{"compound": "Ba2Ga3Si", "space_group": "Fmmm, orthorhombic", "system": "Ga_i migration, path: the easiest", "method": "ML-r²SCAN on a learned potential's paths", "activation barrier for hopping [eV]": 0.60}
{"compound": "Nd2O7Sn2", "space_group": "Fd-3m, cubic", "system": "Nd vacancy diffusion, ion charge: 3, path: the easiest", "method": "ML-HSE06 on a learned potential's paths", "activation barrier for hopping [eV]": 2.89}